# Values estimated by a neural network for materials that may not exist

We ran ML-r2SCAN+D3 on melt-quenched amorphous Ga–Ge–Sb–Se (7 at.% Ga, 10 at.% Ge, 20 at.% Sb and 63 at.% Se) (remark: a learned potential made the glass) and found that its estimated E_gap (excl. tail states) is 1.68 eV. We ran ML-HSE06 hybrid DFT on melt-quenched amorphous Ga–Ge–Sb–Te–Se (7 at.% Ga, 15 at.% Ge, 51 at.% Sb, 22 at.% Te and 5 at.% Se) (remark: a learned potential made the glass) and found that its estimated E_gap (excl. tail states) is 1.25 eV. We ran ML-r2SCAN meta-GGA on melt-quenched amorphous AlScOx (Al:Sc = 69:31) (remark: a learned potential made the glass) and found that its estimated band gap (tail states included) is 4.16 eV. When amorphous Ge60Mg40 oxynitride with 32% N is calculated with ML-HSE06 hybrid DFT (remark: a learned potential made the glass), the estimated band gap (tail states included) is 3.58 eV. We ran ML-HSE06 hybrid DFT on melt-quenched amorphous Al0.51Si0.22Y0.15Mg0.12Ox (remark: a learned potential made the glass) and found that its estimated band gap (tail states included) is 5.40 eV. We ran ML-r2SCAN meta-GGA on melt-quenched amorphous SiTiOx (Si:Ti = 73:27) (remark: a learned potential made the glass) and found that its estimated band gap (tail states included) is 3.59 eV. When melt-quenched amorphous SiTaOx (Si:Ta = 82:18) is calculated with ML-r2SCAN meta-GGA (remark: a learned potential made the glass), the estimated band gap (tail states included) is 4.38 eV. When amorphous Si52Ta48 oxide is calculated with ML-r2SCAN meta-GGA (remark: a learned potential made the glass), the estimated band gap (tail states included) is 4.00 eV.